Output of a DFT surrogate for possibly hypothetical materials.

## Na4Li7MgSn4 (space group P-43m)
ML-r2SCAN results
states at Fermi level: 0.298 per eV per atom